{"formula": "Zn0.875Mg0.125S0.25Te0.75/AlAsSb (31.25% Sb) interface grown on InP(001)", "xc": "ML-HSE06 + SOC", "remark": "this method failed a lab check", "conduction band step from the first layer to the second layer [eV]": -0.1}
{"formula": "AlAsSb (87.5% Sb)/HgZnTe (25% Hg) interface grown on GaSb(110)", "xc": "ML-HSE06 + SOC", "remark": "this method failed a lab check", "conduction band step from the first layer to the second layer [eV]": -0.3}